Formula & Symmetry & System & Theory & Remark & Result \\
\hline
VS & P21/m & N on S's site & ML-DD-RSH-CAM & further charges may be stable & E(0/-) - E_VBM 0.72 eV \\
Ba₃Sc₂In₂TeSe₈ & Pbca, no. 61 & - & ML-r2SCAN+rVV10 & - & hole effective mass m_h* 1.08 m₀ \\
Bi₂CdS₄ & Fd-3m, no. 227 & N incorporated on the S sublattice (N_S) & ML-DFT-HSE06 & further charges may be stable & E(0/-) - E_VBM 0.19 eV \\
La4IrAg3 & P4/mmm & (111) surface & ML-DFT-PBEsol & - & vacuum work function 2.91 eV \\
Be on diamond(001) & - & - & ML-r2SCAN with HSE06 band edges & this method failed a lab check & n-type barrier height 4.46 eV \\
nickel(111) in contact with β-gallia-type gallium oxide (010) & - & - & ML-r2SCAN+rVV10 with HSE06 band edges & - & n-type barrier height 1.23 eV \\
YTaO4 & P21/c & Ta vacancy & ML-r2SCAN with HSE06 band edges & further charges may be stable & E(0/-) - E_VBM 1.63 eV \\
film of PrPt₃(100) (Pm-3m) on cubic lanthanum antimonide (100) & - & - & ML-r2SCAN+rVV10 & this method failed a lab check & separation work 2.75 J/m^2 \\
monolayer HfSe2 on NbS2 & - & - & ML-r2SCAN+rVV10 with HSE06 band edges & this method failed a lab check & n-type barrier height 1.19 eV \\
InSb/In0.3125Al0.25Ga0.4375Sb on InSb(001) & - & - & ML-HSE06 with spin–orbit coupling & this method failed a lab check & valence band offset E_v(first layer) − E_v(second layer) -0.09 eV \\
Ta₁₂Cd₂CuNi₁₅Pt₂ & R-3m, no. 166 & - & ML-r2SCAN+rVV10 & - & compression modulus 220 GPa \\
La₃RuSn₃Ge₂ & P1, no. 1 & - & ML-DFT-HSE06 & - & predicted electronic band gap 0.00 eV \\